According to ML-r²SCAN with HSE06 band edges, Ru2Si on 3C-SiC(110) (remark: this method failed a lab check) has a barrier height ΦBn of 0.65 eV.
According to ML-r²SCAN with HSE06 band edges, Ge(111) with a SrSi overlayer (remark: this method failed a lab check) has a barrier height ΦBn of 0.59 eV.
At the ML-r²SCAN with HSE06 band edges level, 4H-SiC(0001) with a Mg2La overlayer (remark: this method failed a lab check) shows a barrier height ΦBn of 1.17 eV.
At the ML-r²SCAN with HSE06 band edges level, YIr on InGaAs2(001) (remark: this method failed a lab check) shows a barrier height ΦBn of -0.37 eV.
At the ML-r²SCAN with HSE06 band edges level, InP(100) with a ZrPd3 overlayer (remark: this method failed a lab check) shows a barrier height ΦBn of 0.39 eV.
At the ML-r²SCAN with HSE06 band edges level, Ge(110) with a PtSn2 overlayer (remark: this method failed a lab check) shows a barrier height ΦBn of 0.67 eV.
According to ML-r²SCAN with HSE06 band edges, AlGaAs2(110) with a SrVO3 overlayer (remark: this method failed a lab check) has a barrier height ΦBn of 1.36 eV.
At the ML-r²SCAN with HSE06 band edges level, β-Ga2O3(001) with a NbRh3 overlayer (remark: this method failed a lab check) shows a barrier height ΦBn of 0.55 eV.
At the ML-r²SCAN with HSE06 band edges level, InAlAs2(001) with a Ta2Co overlayer (remark: this method failed a lab check) shows a barrier height ΦBn of 0.66 eV.
At the ML-r²SCAN with HSE06 band edges level, Si(110) with a TiTe overlayer (remark: this method failed a lab check) shows a barrier height ΦBn of 0.37 eV.
According to ML-r²SCAN with HSE06 band edges, 3C-SiC(110) with a Rh2P overlayer (remark: this method failed a lab check) has a barrier height ΦBn of 0.61 eV.
At the ML-r²SCAN with HSE06 band edges level, Si(100) with an ErS overlayer (remark: this method failed a lab check; 4f levels left out) shows a barrier height ΦBn of 0.50 eV.